Estimates for ideal, clean interfaces

At the estimated r2SCAN+rVV10 level, R-3m MoB2(10-11) on Fm-3m ScS(100) shows a work of separation (WoS) of 2.1 J/m2.

At the estimated r2SCAN+rVV10 level, WB2(0001) (P6_3/mmc) on MoB(001) (I4_1/amd) shows a work of separation (WoS) of 6 J/m2.

At the estimated r2SCAN+rVV10 level, the Ir(001)/N-terminated Ta2N(0001) interface (remark: this method has passed no lab check, and failed one on pairs that react) shows an interfacial cleavage energy of 3.4 J/m2.

At the estimated r2SCAN+rVV10 level, NiAs(10-11) (P6_3/mmc) on W2C(101) (Pbcn) shows a work of separation (WoS) of 3.6 J/m2.

At the estimated r2SCAN+rVV10 level, Zr2InN(0001) (P6_3/mmc) on Ga(100) (Cmce) shows a work of separation (WoS) of 3.6 J/m2.

At the estimated r2SCAN+rVV10 level, P4/mbm Nb3B2(100) on P63/mmc Zn(0001) shows a work of separation (WoS) of 3 J/m2.

According to estimated r2SCAN+rVV10, Ti3AlC(100) (Pm-3m) on PdCu3(100) (Pm-3m) has a work of separation (WoS) of 3.5 J/m2.

According to estimated r2SCAN+rVV10, the Pd(001)/Zr-terminated SrZrO3(010) interface (remark: this method failed a lab check: a work of adhesion's change between two substrates) has an interfacial cleavage energy of 1.5 J/m2.

At the estimated r2SCAN+rVV10 level, Rh(110) (Fm-3m) on PrPt2(100) (Fd-3m) shows a work of separation (WoS) of 4.4 J/m2.

At the estimated r2SCAN+rVV10 level, YbIn(100) (Pm-3m) on V(111) (Im-3m) shows a work of separation (WoS) of 3.4 J/m2.

At the estimated r2SCAN+rVV10 level, Pt(100) (Fm-3m) on AgGaS2(103) (I-42d) (remark: this method failed a lab check: work of separation) shows a work of separation (WoS) of 2.5 J/m2.

According to estimated r2SCAN+rVV10, PtIn2(111) (Fm-3m) on TiRe(110) (Pm-3m) has a work of separation (WoS) of 2.7 J/m2.

According to estimated r2SCAN+rVV10, CuI(10-10) (P6_3mc) on RbN3(001) (I4/mcm) has a work of separation (WoS) of 0.2 J/m2.

According to estimated r2SCAN+rVV10, Cu(111) (Fm-3m) on ScPt3(110) (Pm-3m) has a work of separation (WoS) of 3.7 J/m2.

At the estimated r2SCAN+rVV10 level, NbIr(101) (P4/mmm) on FeNi(101) (P4/mmm) shows a work of separation (WoS) of 4.4 J/m2.

According to estimated r2SCAN+rVV10, PtGe(001) (Pnma) on CaPtF6(11-20) (R-3) (remark: this method failed a lab check: work of separation) has a work of separation (WoS) of 0.9 J/m2.

According to estimated r2SCAN+rVV10, NdMg2(111) (Fd-3m) on ThSiO4(100) (I4_1/amd) (remark: this method failed a lab check: work of separation) has a work of separation (WoS) of 1.4 J/m2.

According to estimated r2SCAN+rVV10, HoRh(100) (Pm-3m) on Ti5Si4(101) (P4_12_12) has a work of separation (WoS) of 4.2 J/m2.

According to estimated r2SCAN+rVV10, KAuO2(010) (Pmmm) on YCuO2(11-20) (P6_3/mmc) has a work of separation (WoS) of 0.8 J/m2.

At the estimated r2SCAN+rVV10 level, Ba4Ta2O9(10-10) (P6_3/m) on NbFeSb(110) (F-43m) shows a work of separation (WoS) of 0.8 J/m2.

At the estimated r2SCAN+rVV10 level, CaIn2P2(0001) (P6_3/mmc) on ZnO2H2(001) (P2_12_12_1) shows a work of separation (WoS) of 1.3 J/m2.

According to estimated r2SCAN+rVV10, Fe2B(101) (I4/mcm) on Ni3Sn4(20-1) (C2/m) has a work of separation (WoS) of 3.3 J/m2.

According to estimated r2SCAN+rVV10, CaAl4O7(100) (C2/c) on BaI2(001) (Pnma) has a work of separation (WoS) of 0.8 J/m2.

According to estimated r2SCAN+rVV10, ZrB12(100) (Fm-3m) on LuMg(100) (Pm-3m) has a work of separation (WoS) of 4.3 J/m2.

According to estimated r2SCAN+rVV10, P4/mmm FePt(001) on P42/mnm MoO2(100) has a work of separation (WoS) of 2.5 J/m2.

According to estimated r2SCAN+rVV10, SrSn2As2(0001) (R-3m) on InAs(110) (F-43m) (remark: this method failed a lab check: work of separation) has a work of separation (WoS) of 0.4 J/m2.

At the estimated r2SCAN+rVV10 level, Pt3Si(11-1) (C2/m) on SrPd5(0001) (P6/mmm) shows a work of separation (WoS) of 3.5 J/m2.

According to estimated r2SCAN+rVV10, V(110) on W5Si3(101) (W5Si3 structure) (remark: this method has passed no lab check, and failed one on pairs that react) has an interfacial cleavage energy of 5.1 J/m2.

According to estimated r2SCAN+rVV10, I4/mmm TaNi2(110) on P-3m1 ZrSe2(0001) (remark: this method failed a lab check: work of separation) has a work of separation (WoS) of 1.3 J/m2.

According to estimated r2SCAN+rVV10, V(110) (Im-3m) on Y4C5(010) (Pbam) has a work of separation (WoS) of 4.3 J/m2.

At the estimated r2SCAN+rVV10 level, TiSi2(111) (Fddd) on MgPd(100) (Pm-3m) shows a work of separation (WoS) of 3.4 J/m2.

At the estimated r2SCAN+rVV10 level, the TiAl(101)/PbWO4(101) interface (remark: this method failed a lab check: a work of adhesion's change between two substrates) shows an interfacial cleavage energy of 0.9 J/m2.